Q: What does ML-PBE0 give for Cr on Hf's site in HfO2 in Pca21 (remark: further charges may be stable)?
A: The E(+/0) - E<sub>VBM</sub> is 1.08 eV.

Task: estimate the ML-r2SCAN+rVV10 with HSE06 band edges result for H<sub>i</sub> in Sr<sub>2</sub>ZnBiP in P2<sub>1</sub>/m (remark: further charges may be stable).
Answer: E(+/0) - E<sub>VBM</sub> 0.11 eV

Q: What does ML-r2SCAN+rVV10 with HSE06 band edges give for Al<sub>Mg</sub> in Mg<sub>2</sub>Sn<sub>2</sub>As<sub>3</sub>P in C2 (remark: further charges may be stable)?
A: The E(+/0) - E<sub>VBM</sub> is 1.47 eV.

Task: estimate the ML-HSE06 result for Ru<sub>i</sub> in BiRuO<sub>5</sub> in P-1 (remark: further charges may be stable).
Answer: E(+/0) - E<sub>VBM</sub> 1.14 eV

Task: estimate the ML-HSE06 result for Pd on In's site in TbInSiO5 in P-1 (remark: further charges may be stable; 4f levels left out).
Answer: E(+/0) - E<sub>VBM</sub> 1.33 eV

Task: estimate the ML-r2SCAN with HSE06 band edges result for Nb vacancy in ScNbN2 in R3m (remark: further charges may be stable).
Answer: E(+/0) - E<sub>VBM</sub> 0.05 eV

Task: estimate the ML-DD-RSH-CAM result for V<sub>Te</sub> in KLiTe in Pnma (remark: further charges may be stable).
Answer: E(+/0) - E<sub>VBM</sub> 2.56 eV

Q: What does ML-HSE06 give for F<sub>Se</sub> in HfSe<sub>3</sub> (hafnium triselenide) in P2<sub>1</sub>/m (remark: further charges may be stable)?
A: The E(+/0) - E<sub>VBM</sub> is 0.94 eV.

Q: What does ML-HSE06 give for V<sub>N</sub> in Ca<sub>2</sub>Si<sub>5</sub>N<sub>8</sub> in Pmn2<sub>1</sub> (remark: further charges may be stable)?
A: The E(+/0) - E<sub>VBM</sub> is 3.23 eV.

Q: What does ML-r2SCAN with HSE06 band edges give for Br<sub>O</sub> in ZrSiO<sub>4</sub> (zirconium silicate) in I4<sub>1</sub>/a (remark: further charges may be stable)?
A: The E(+/0) - E<sub>VBM</sub> is 5.05 eV.

Q: What does ML-HSE06 give for In<sub>Cd</sub> in MgCd<sub>4</sub>Te<sub>5</sub> in R3m (remark: further charges may be stable)?
A: The E(+/0) - E<sub>VBM</sub> is 1.77 eV.

Q: What does ML-r2SCAN with HSE06 band edges give for N on Sb's site in IrSb2 in P21/c (remark: further charges may be stable)?
A: The E(+/0) - E<sub>VBM</sub> is 0.19 eV.

Q: What does ML-r2SCAN+rVV10 with HSE06 band edges give for Sr<sub>Ag</sub> in TlAgTe in Pnma (remark: further charges may be stable)?
A: The E(+/0) - E<sub>VBM</sub> is 1.08 eV.

Q: What does ML-r2SCAN with HSE06 band edges give for P<sub>C</sub> in C<sub>8</sub>H<sub>11</sub>N<sub>5</sub> in R-3 (remark: further charges may be stable)?
A: The E(+/0) - E<sub>VBM</sub> is 2.07 eV.

Task: estimate the ML-DD-RSH-CAM result for S<sub>Y</sub> in YAgS<sub>2</sub> in I4<sub>1</sub>md (remark: further charges may be stable).
Answer: E(+/0) - E<sub>VBM</sub> 0.39 eV